These calculated values have been blurred a little, so none is exact

Task: estimate the approximate HSE06 hybrid DFT result for Mg on Ge's site in alpha-quartz GeO2 [P3121] (remark: the host may rearrange around Mg_Ge(0); the host may rearrange around Mg_Ge(+1)).
Answer: (+1/0) charge transition level above the VBM 0.31 eV

Q: What does approximate r2SCAN meta-GGA give for interstitial Zr diffusion in garnet Y$_3$Al$_5$O$_{12}$ (charge state +2) (remark: At the highest saddle the closed shell isn't the lowest electronic state; If the spin changes on the way, to 2 unpaired electrons, the barrier in r2SCAN could be as low as 1.94 eV; If the spin changes on the way, to 2 unpaired electrons, the barrier in HSE06 could be as low as 2.12 eV)?
A: The migration barrier for 3D percolation is 2.41 eV.

Task: estimate the approximate HSE06 hybrid DFT result for the La-Ta pair (La$_{Hf}$–Ta$_{Hf}$) in ordered Hf$_{0.5}$Zr$_{0.5}$O$_2$ [Pc, no. 7] (chemically ordered alloy).
Answer: (-1/-2) charge transition level above the VBM 5.14 eV

Task: estimate the approximate HSE06 hybrid DFT result for N incorporated on the O sublattice in monoclinic HfO$_2$ [P2$_1$/c, no. 14] (remark: the host may rearrange around N_O(+6); N_O(+6) may not be converged; N_O(+5) may not be converged).
Answer: (+6/+5) charge transition level below the CBM 5.57 eV

Task: estimate the approximate HSE06 hybrid DFT result for the Al-Sb pair (Al$_{Sn}$–Sb$_{Sn}$) in rutile SnO$_2$.
Answer: pair binding energy (Al$_{Sn}$′ + Sb$_{Sn}^{•}$ -> (Al$_{Sn}$-Sb$_{Sn}$)$^{×}$, positive = bound) 0.49 eV

Task: estimate the approximate HSE06 hybrid DFT result for the Sc-Si pair (Sc$_{Zr}$–Si$_{Zr}$) in monoclinic ZrO$_2$ [P2$_1$/c, no. 14] (remark: the host may rearrange around Sc_Zr–Si_Zr(+1)).
Answer: (+1/0) charge transition level above the VBM 0.08 eV

Q: What does approximate HSE06 hybrid DFT give for a pair made of Mg incorporated on the Si sublattice and vanadium incorporated on the Si sublattice in 4H-SiC [P6$_3$mc, no. 186] (remark: at or just beyond a band edge in HSE06)?
A: The (-2/-3) charge transition level above the VBM is 2.88 eV.

Q: What does approximate HSE06 hybrid DFT give for Ge on Al's site next to a vacancy of O in α-Al2O3 [R-3c] (remark: Ge_Al–v_O can rearrange into a lower defect)?
A: The pair binding energy (Ge$_{Al}$′′ + V$_{O}^{×}$ -> (Ge$_{Al}$-V$_{O}$)′′, positive = bound) is 2.65 eV.

Q: What does approximate r2SCAN meta-GGA give for Fe migration by the interstitial mechanism in AlAs [F-43m] (zinc-blende, charge 0, unpaired electrons: 2)?
A: The migration barrier for 3D percolation is 0.95 eV.

Q: What does approximate r2SCAN meta-GGA give for interstitial K diffusion in zinc-blende InP (charge state +1)?
A: The migration barrier for 3D percolation is 1.42 eV.

Task: estimate the approximate HSE06 hybrid DFT result for diffusion of N-site As via N vacancies in wurtzite GaN (charge state +1).
Answer: migration barrier for 3D percolation 4.25 eV

Task: estimate the approximate HSE06 hybrid DFT result for the Ge-Hf pair (Ge$_{Ga}$–Hf$_{Ga}$) in monoclinic Ga$_2$O$_3$.
Answer: pair binding energy (neutral pair from neutral constituents, positive = bound) 0.07 eV

Task: estimate the approximate HSE06 hybrid DFT result for interstitial H in Cu2O [Pn-3m].
Answer: (+1/0) charge transition level above the VBM 0.97 eV

Task: estimate the approximate HSE06 hybrid DFT result for the Ge-O pair (Ge$_{Si}$–O$_{i}$) in quartz (SiO$_2$) [P3$_2$21, no. 154].
Answer: pair binding energy (Ge$_{Si}^{×}$ + O$_{i}^{•}$ -> (Ge$_{Si}$-O$_{i}$)$^{•}$, positive = bound) 0.55 eV

Task: estimate the approximate HSE06 hybrid DFT result for the S-F pair (S$_{Ge}$–F$_{i}$) in diamond-cubic Ge.
Answer: (+1/-1) charge transition level above the VBM 0.63 eV

Q: What does approximate HSE06 hybrid DFT give for the Y-vacancy pair (Y$_{Hf}$–V$_{O}$) in HfSiO$_4$ [I4$_1$/amd, no. 141]?
A: The pair binding energy (Y$_{Hf}$′ + V$_{O}^{×}$ -> (Y$_{Hf}$-V$_{O}$)′, positive = bound) is 0.29 eV.

Q: What does approximate HSE06 hybrid DFT give for the Ge-Cl pair (Ge$_{Si}$–Cl$_{i}$) in Si-I?
A: The pair binding energy (Ge$_{Si}^{×}$ + Cl$_{i}^{×}$ -> (Ge$_{Si}$-Cl$_{i}$)$^{×}$, positive = bound) is -0.07 eV.

Q: What does approximate r2SCAN meta-GGA give for Al migration by the vacancy mechanism in MgO [Fm-3m] (rock-salt, on Mg's site, paired with a vacancy of Mg, charge -1)?
A: The migration barrier for 3D percolation is 2.37 eV.

Q: What does approximate HSE06 hybrid DFT give for Zr incorporated on the Al sublattice in w-AlN?
A: The (0/-1) charge transition level above the VBM is 5.54 eV.

Q: What does approximate HSE06 hybrid DFT give for Sn on In's site next to interstitial O in InGaZnO4 [P2/m] (an ordered alloy)?
A: The pair binding energy (Sn$_{In}^{•}$ + O$_{i}^{•}$ -> (Sn$_{In}$-O$_{i}$)$^{••}$, positive = bound) is -0.77 eV.

Q: What does approximate HSE06 hybrid DFT give for the vacancy-H pair (V$_{W}$–H$_{i}$) in 2H-WSe$_2$?
A: The pair binding energy (E$_F$ at the VBM, positive = bound) is 0.4 eV.

Task: estimate the approximate r2SCAN meta-GGA result for interstitial Cl diffusion in zinc-blende GaAs (charge state -1).
Answer: migration barrier for 3D percolation 0.66 eV

Task: estimate the approximate r2SCAN meta-GGA result for Ca migration by the interstitial mechanism in InGaAs2 [P-4m2] (ordered zinc-blende, charge +2).
Answer: ΔE$_m$ for migration in the (0 0 1) plane 1.37 eV

Q: What does approximate HSE06 hybrid DFT give for the Ga-Zn pair (Ga$_{Sb}$–Zn$_{Ga}$) in zinc-blende GaSb (remark: Ga_Sb(0) may not be converged)?
A: The pair binding energy (Ga$_{Sb}^{×}$ + Zn$_{Ga}$′ -> (Ga$_{Sb}$-Zn$_{Ga}$)′, positive = bound) is 0.51 eV.